Calculated results with some random noise added

[approximate hybrid DFT (HSE06)] rhombohedral LaAlO3 [R-3c], Ca on La's site next to N on O's site: binding energy (Ca(La)[0] + N(O)[+4] -> (Ca(La)-N(O))[+4], > 0 is attractive) = 1.89 eV
[approximate hybrid DFT (HSE06)] alpha-Al2O3 [R-3c], Ca on Al's site next to Zr on Al's site: binding energy (Ca(Al)[+1] + Zr(Al)[+1] -> (Ca(Al)-Zr(Al))[+2], > 0 is attractive) = 0.06 eV
[approximate hybrid DFT (HSE06)] hexagonal La2O3 [P-3m1], interstitial O: (0/−2) level relative to the valence band maximum = 1.89 eV
[approximate hybrid DFT (HSE06)] 4H-SiC [P63mc], Sc on Si's site next to interstitial H (remark: at or just beyond a band edge in HSE06): (+1/0) level relative to the valence band maximum = -0.12 eV